formula & symmetry & functional & remark & result \\
\hline
NaNb0.75Ta0.25O3–CaSn0.75Hf0.25O3 heterointerface, pseudomorphic on LaAl0.5Ga0.5O3(001) & - & an ML model of a dielectric-dependent hybrid with spin–orbit coupling & this method failed a lab check & valence band offset ΔE_v (positive if lower in CaHf0.25Sn0.75O3) 0.5 eV \\
TcGa2Cl6 & #225 & ML-DD-r²SCANH with spin-orbit coupling & - & predicted bandgap 3.1 eV \\